Re2Tc [R-3m], interchange of one Tc atom and one Re atom, charge: 0 by ML-r²SCAN -> energy to exchange two nearby atoms -0.2 eV
Hf2ZrPd4Sb4 [P-43n], interchange of one Zr atom and one Hf atom, charge: 0 by ML-r²SCAN -> energy to exchange two nearby atoms 0.1 eV
Bi2OS2 [P4/nmm], interchange of one O atom and one S atom, charge: 0 by ML-r²SCAN+rVV10 -> energy to exchange two nearby atoms 2.0 eV
titanium(IV) oxide [P21/c], interchange of one Ti atom and one O atom, charge: 0 by ML-r²SCAN -> energy to exchange two nearby atoms 10.0 eV
Pt6ZnSb [Fm-3m], interchange of one Sb atom and one Pt atom, charge: 0 by ML-r²SCAN -> energy to exchange two nearby atoms 1.7 eV
SrMg2Au2 [P6/mmm], Mg and Au on each other's sites, charge: 0 by ML-r²SCAN -> energy to exchange two nearby atoms 1.2 eV
Ca3In6Sn6O20 [P-43n], interchange of one In atom and one Ca atom, charge: 0 by ML-r²SCAN -> energy to exchange two nearby atoms 0.8 eV
Sr2Cd4InGa2P7 [P-1], interchange of one Sr atom and one Cd atom, charge: 0 by ML-r²SCAN+rVV10 -> energy to exchange two nearby atoms 1.7 eV
Ba2Sr4Al18Sb17P8 [Pmmm], Ba and Sr on each other's sites, charge: 0 by ML-r²SCAN+rVV10 -> energy to exchange two nearby atoms 0.1 eV
ZnAgAu [P-62m], Ag and Zn on each other's sites, charge: 0 by ML-r²SCAN -> energy to exchange two nearby atoms 0.0 eV
olivine-type Lu2ZnS4, interchange of one S atom and one Zn atom, charge: 0 by ML-r²SCAN+rVV10 -> energy to exchange two nearby atoms 4.4 eV
Sc6TeO12 [R-3], interchange of one Sc atom and one Te atom, charge: 0 by ML-r²SCAN -> energy to exchange two nearby atoms 2.4 eV